# Output of a DFT surrogate for known or invented materials (not calculations)

Calculations on tin dissolved at low concentration in fcc aluminum with ML-r²SCAN yield a heat of solution from its element of 1.14 eV.
With ML-r2SCAN with HSE06 band edges, we obtain for FeSn on top of Si (111), with Au segregation (remark: this method failed a lab check) an electron barrier of 0.52 eV.
With an ML model of a dielectric-dependent hybrid+SOC, we obtain for the SrZrO3/Sr0.5Pb0.5ZrO3 heterojunction, strained to PbTiO3 (001) (remark: this method failed a lab check) an electron barrier from the first layer into the second of -0.41 eV.
With ML-r2SCAN+rVV10, we obtain for CuTe (001) on top of cubic GeTe (100), lattice match 2 (remark: this method failed a lab check) a work of separation of 0.33 J/m².
With ML-r2SCAN with hybrid band edges, we obtain for Al0.6Hf0.4O1.7/ML WS2 (remark: a learned potential made the glass; this method failed a lab check) an electron barrier of 1.96 eV.
With an ML model of a dielectric-dependent hybrid+SOC, we obtain for the Y0.5Bi0.5Ga0.25Lu0.75O3/AgTa0.25Nb0.75O3 heterojunction, strained to SrHf0.25Ti0.75O3 (001) (remark: this method failed a lab check) an electron barrier from the first layer into the second of -2.03 eV.
With ML-r²SCAN, we obtain for monoclinic Sr3Si2As4 (C2/c) an electronic permittivity by r2SCAN of 8.4.
With an ML model of a dielectric-dependent hybrid+SOC, we obtain for the BaTiO3/PbZr0.25Sn0.75O3 heterojunction, strained to Sr0.5Pb0.5Sn0.75Ti0.25O3 (001) (remark: this method failed a lab check) an electron barrier from the first layer into the second of 0.72 eV.
With ML-r²SCAN, we obtain for a tetragonal La5GeS4(310) slab (I4/m) a work function of 2.38 eV.
Calculations on amorphous Bi46Ga40Ni14 oxide with ML-r²SCAN (remark: a learned potential made the glass) yield a static dielectric constant of 18.8.
Calculations on titanium tantalum yttrium oxide glass (Ti0.51Ta0.36Y0.13O2.115) with ML-r2SCAN+rVV10 (remark: a learned potential made the glass) yield a formation energy of -3.28 eV/atom.
With ML-r²SCAN, we obtain for HfPt3 on top of O-terminated diamond (110) an interface energy of 1.04 J/m².
Calculations on triclinic In4Al4SbAs7 (P1) with ML-r2SCAN+rVV10 yield a bulk modulus of 66 GPa.
With ML-HSE06+SOC, we obtain for In0.375Ga0.625As/ZnSe on GaAs(001) (remark: this method failed a lab check) a hole barrier from the first layer into the second of 1.05 eV.
Calculations on orthorhombic strontium magnesium manganese oxide (SrMgMnO3) (Imm2) with ML-r2SCAN+U yield a bulk modulus of 122 GPa.
With ML-r2SCAN+rVV10, we obtain for the interface between Cu (111) and TiSi (210) (FeB structure) (remark: this method failed a lab check) a work of separation of 3.00 J/m².
Calculations on Dy (10-10) on top of trigonal SiO2 (10-10) with ML-r2SCAN+rVV10 with HSE06 band edges (remark: this method failed a lab check; 4f levels left out) yield an electron barrier of 2.37 eV.
With ML-r2SCAN+rVV10, we obtain for monoclinic cesium thallium indium chloride (Cs5Tl9InCl23) (Pm) a mean electron mass of 1.43 electron masses.
Calculations on hexagonal La2ZnSO3 (P63mc) with ML-r²SCAN yield a predicted band gap of 2.98 eV.
With ML-r2SCAN+rVV10 with HSE06 band edges, we obtain for CuZn (110)/ML PdSe2 (remark: this method failed a lab check) an electron barrier of 0.94 eV.
With ML-r2SCAN+rVV10 with HSE06 band edges, we obtain for P21/m HfTe3(001) on Pnma Ca2Si(001) (remark: this method failed a lab check) an electron barrier of 0.65 eV.
Calculations on Ni3Se2 (10-11) on top of CdZnTe2 (100) [zincblende (110)] with ML-r2SCAN+rVV10 (remark: this method failed a lab check) yield a work of separation of 0.46 J/m².
Calculations on orthorhombic molybdenum zirconium oxide (MoZrO4) (Cmmm) with ML-DD-r2SCANH with spin-orbit coupling yield a predicted band gap of 1.44 eV.
With ML-r²SCAN, we obtain for monoclinic strontium chromium protactinium sulfide (Sr2CrPaS6) (P21/c) a hole mass of 2.16 m_e.
Calculations on Ni3AuBi8 (R-3) with ML-r²SCAN yield a plasma frequency of 3.73 eV.
Calculations on orthorhombic Mg-Pd-Pt compound Mg4PdPt (Pmm2) with ML-r²SCAN yield a predicted band gap of 0.00 eV.
Calculations on Sr3InAs3 (Pnma) with ML-r2SCAN+rVV10 yield a bulk modulus of 42.8 GPa.
Calculations on the (2-1-12) facet of trigonal rubidium lithium palladium chloride (RbLiPdCl6) (P312) with ML-r2SCAN+rVV10 yield a surface energy of 0.24 J/m².
With ML-r²SCAN, we obtain for SrPdAl (Pbcm) a bulk modulus of 57 GPa.
Calculations on LaGa2 (10-11) on top of triclinic HfZrO4 (110) [baddeleyite (110)], lattice match 2 with ML-r2SCAN+rVV10 with HSE06 band edges (remark: this method failed a lab check) yield an electron barrier of 1.21 eV.
With ML-r²SCAN, we obtain for MgNiGa6 (R-3m) a bulk modulus of 72 GPa.
Calculations on triclinic Na4ZrZn13Si5O27 (P-1) with ML-r²SCAN yield a hole mass of 5.9 m_e.